a-BC (2.253 g/cc); ML-r2SCAN (remark: a learned potential made the glass); static dielectric constant ε$_0$ 13.2
aluminum tin telluride (Al$_2$SnTe) (I-42d, tetragonal), neutral Te vacancy, tellurium-rich environment; ML-r2SCAN+rVV10; formation energy 3.79 eV
tantalum tungsten oxide (Ta$_2$WO$_8$) (P4$_2$/nmc, tetragonal), W self-interstitial, under the most favorable growth conditions for the defect; ML-r2SCAN with HSE06 band edges (remark: further charges may be stable); ΔH$_f$ (E$_F$ = E$_{VBM}$ + E$_g$/2) -1.64 eV
c-BN (110)/Rh$_2$Si interface; ML-r2SCAN; interfacial energy 3.85 J/m^2
NbVAs (Pnma); ML-r2SCAN; shear modulus 90 GPa
amorphous nickel-palladium-phosphorus-nitrogen (64 at.% Ni, 18 at.% Pd, 11 at.% P and 7 at.% N); ML-r2SCAN (remark: a learned potential made the glass; the modulus is about 15% above a fully relaxed glass's); Young's modulus (Y) 104 GPa
InCuGeSe$_4$ (Imma, orthorhombic); ML-HSE06; estimated band gap 0.00 eV
PbP$_2$O$_7$ (100) (Pa-3, cubic), from the bulk band edges; ML-r2SCAN; ionisation energy 9.57 eV